Task: estimate the ML-r2SCAN result for a (123̄2)-oriented LaMgO₃ surface (No. 167).
Answer: meta-GGA (r2SCAN) adsorption energy for *H -2.32 eV

Q: What does ML-r2SCAN+rVV10 give for KMnTe₃U (No. 155)?
A: The conduction-band effective mass is 3.0 m_e.

Q: What does ML-r2SCAN+rVV10 give for the W(110)/ML BiOCl contact?
A: The rigid work of separation is 0.63 J/m^2.

Task: estimate the ML-HSE06 result for CoGa₂La₂ (No. 12).
Answer: predicted bandgap 0.00 eV

Task: estimate the ML-r2SCAN result for AlClDy₄O₇ (No. 14).
Answer: mh* 6.0 m_e

Q: What does an ML model of a dielectric-dependent hybrid + spin-orbit coupling give for β-Al1.5In0.5O3/β-AlIn0.5Ga0.5O3 on β-AlGaO3(010) (remark: this method failed a lab check)?
A: The conduction band offset of β-AlIn₀.₅Ga₀.₅O₃ with respect to β-Al₁.₅In₀.₅O₃ is -0.85 eV.

Q: What does ML-HSE06 give for the (001) surface of Rb2Cu2US4 (C2/m) (from the bulk band edges)?
A: The ionization energy is 2.20 eV.

Task: estimate the ML model of a learned potential result for amorphous Ge₀.₁₄Si₀.₀₈As₀.₃Te₀.₄₈.
Answer: mass per unit volume 4.95 g/cm3

Q: What does ML-r2SCAN give for SnMoO4 (P4/mnc)?
A: The bulk modulus is 226 GPa.

Task: estimate the ML-r2SCAN+rVV10 with HSE06 band edges result for Rh(111) on an orthorhombic perovskite-type LaInO₃(010) substrate.
Answer: n-type SBH 2.19 eV

Task: estimate the ML-r2SCAN+rVV10 with HSE06 band edges result for I4/mcm Ta2Ni(211) on P-3m1 La2O2Se(0001), fit 3 (remark: this method failed a lab check).
Answer: n-type SBH 0.78 eV

Task: estimate the ML-r2SCAN result for GaLaMg₂Si (No. 107).
Answer: E_f -0.50 eV atom⁻¹

Q: What does ML-r2SCAN+rVV10 give for amorphous Bi₀.₅₄Ta₀.₄₆O₁.₉₆ (remark: a learned potential made the glass)?
A: The modulus of elasticity in tension is 65 GPa.

Q: What does ML-r2SCAN give for tellurium(VI) oxide (No. 57)?
A: The elastic shear modulus is 78 GPa.

Task: estimate the ML-r2SCAN result for Fe2TaAl (P4/mmm).
Answer: ωp 2.02 eV

Q: What does ML-r2SCAN give for Al₈AuIr₁₀Mg (No. 123)?
A: The elastic shear modulus is 126 GPa.

Task: estimate the ML-r2SCAN result for CaO₆SnY₂ (No. 1).
Answer: predicted bandgap 4.16 eV

Task: estimate the ML-r2SCAN result for Sr7Cu2Ag6 (P-3m1).
Answer: E_f -0.14 eV atom⁻¹

Task: estimate the ML-r2SCAN result for a neutral Tm vacancy in Tm3Ru2Ge9 (Immm) (Tm-rich).
Answer: formation energy 3.49 eV

Q: What does ML-HSE06 give for a (101̄7)-oriented ordered Sr₀.₅Ca₀.₅Po surface (No. 166) (from the bulk band edges)?
A: The ionization energy is 4.54 eV.

Task: estimate the ML-r2SCAN+rVV10 result for NaCaAl₅O₆(OH)₆·5H₂O (No. 2).
Answer: elastic shear modulus 31.1 GPa

Task: estimate the ML-r2SCAN+D3 result for amorphous As₀.₁₈Sb₀.₀₉Te₀.₇₃ (remark: a learned potential made the glass).
Answer: formation energy E_f 0.10 eV atom⁻¹

Task: estimate the ML-r2SCAN result for the a-SiO₂/a-HfO₂ heterostructure with a ternary oxide interlayer of 50 cation% Ga and 50 cation% Ti at a cation sheet density of 3.6×10¹⁴ cm⁻² (remark: a learned potential made the glass; this method failed a lab check; the HfO2 is largely crystalline).
Answer: ΔVt 0.046 V

Task: estimate the ML-r2SCAN+rVV10 result for amorphous Ta₀.₆₂Si₀.₂₂B₀.₁₆ (2.412 g/cc) (remark: a learned potential made the glass).
Answer: ΔEf -0.12 eV atom⁻¹

Q: What does ML-r2SCAN give for the c-BN(110)/HfSn interface?
A: The energy per unit interface area is 2.45 J/m^2.

Q: What does ML-r2SCAN+U give for a (201̄)-oriented Cs₂Mn₃O₄ surface (No. 15) (from the bulk band edges)?
A: The ionization energy is 2.20 eV.

Q: What does ML-r2SCAN give for Al4SbN3 (P63/mmc) (remark: without LO-TO splitting)?
A: The maximum zone-center phonon frequency (no LO-TO splitting) is 719 cm⁻¹.

Task: estimate the ML-r2SCAN with HSE06 band edges result for As substituting for Si in CLa₂N₂O₄Si (No. 2) (in the growth that favours it most) (remark: further charges may be stable).
Answer: formation energy (EF = Eg/2) 1.35 eV

Q: What does ML-r2SCAN+rVV10 with HSE06 band edges give for Zn(0001) on LiF(001) (rock salt structure)?
A: The n-type SBH is 5.94 eV.

Task: estimate the ML-r2SCAN result for Nb6MoRu5 (Immm).
Answer: predicted bandgap 0.00 eV

Q: What does ML-r2SCAN+rVV10, from the Fermi surface give for Sb₃Sc₅ (No. 193)?
A: The average plasma frequency is 2.40 eV.

Task: estimate the ML-r2SCAN with HSE06 band edges result for O substituting for S in IrSSb (No. 61) (in the growth that favours it most) (remark: further charges may be stable).
Answer: formation energy (EF = Eg/2) 1.30 eV